TaPd2 on CdZnTe2(110) by ML-r²SCAN with HSE06 band edges (remark: this method failed a lab check) → electron barrier 0.52 eV
ML arsenene contacted by Cd(0001) by ML-r²SCAN+rVV10 with HSE06 band edges (remark: this method failed a lab check) → electron barrier 0.49 eV
KTaO3/SrSn0.5Hf0.5O3 heterostructure, (001) orientation, at the in-plane lattice constant of KNbO3 by an ML model of a dielectric-dependent hybrid with spin–orbit coupling (remark: this method failed a lab check) → electron barrier from the first layer into the second 2.72 eV
a-ZrWNbOx (Zr:W:Nb = 75:20:5) by ML-r²SCAN+rVV10 (remark: a learned potential made the glass) → density 5.72 g/cm³
Ca3Mg5V2Ge4Rh8 [R-3m] by ML-r2SCAN → plasma frequency 2.37 eV
TaRe3C2 [P-6m2, hexagonal], (11-23)-oriented surface by ML-r2SCAN → work function 4.61 eV
Mg2Ni3O8 [P63mc, hexagonal], (10-10)-oriented surface, from the bulk band edges by ML-HSE06 → ionization energy 8.20 eV
bilayer NbPdTe5 by ML-r²SCAN+rVV10 (remark: this method failed a lab check) → work of separation 0.357 J/m²
MgTl2F8 [P21/c, monoclinic], (010)-oriented surface, from the bulk band edges by ML-HSE06 → ionization energy 11.32 eV
rock-salt NbN(100) on top of FeP2(101) by ML-r²SCAN+rVV10 (remark: this method failed a lab check) → work of separation 2.56 J/m²
Tl2SiSe3 [P-1, triclinic], V_Se^{×}, Se-rich by ML-r2SCAN → formation energy 1.95 eV
PbRuF6 [C2/m] by ML-r²SCAN+rVV10 → hole mass 9.8 m_e
LaZr2Sb [I-4] by ML-r2SCAN → predicted band gap 0.00 eV
Cd0.625Zn0.375Se/AlSb heterostructure, (110) orientation, at the in-plane lattice constant of InP0.5625Sb0.4375 by ML-HSE06 with spin–orbit coupling (remark: this method failed a lab check) → hole barrier from the first layer into the second -1.08 eV
YHf3ZnPd5 [R-3m, rhombohedral] by ML-r2SCAN → bulk modulus 134 GPa
monolayer BiOBr on Cu3Au(111) by ML-r²SCAN+rVV10 with HSE06 band edges (remark: this method failed a lab check) → electron barrier -0.33 eV